Machine-learning estimates, not calculations

ML-estimated r²SCAN+rVV10 predicts that the Ti5Si3(10-10) [P63/mcm]/ZrO2(110) [Fm-3m] interface (remark: this method failed a lab check: work of separation) has a work of separation of 2.93 J/m².
ML-estimated r²SCAN+rVV10 predicts that the Ag(001)/AlPO4(10−12) (berlinite structure) interface (remark: this method failed a lab check: a work of adhesion's change between two substrates) has a work of separation of 0.35 J/m².
ML-estimated r²SCAN+rVV10 predicts that the Pt6Si5(001) [P21/m]/LuVO4(100) [I41/amd] interface (remark: this method failed a lab check: work of separation) has a work of separation of 1.13 J/m².
ML-estimated r²SCAN+rVV10 gives the Er(0001) [P63/mmc]/FeSe2(101) [Pnnm] interface (remark: this method failed a lab check: work of separation) a work of separation of 3.39 J/m².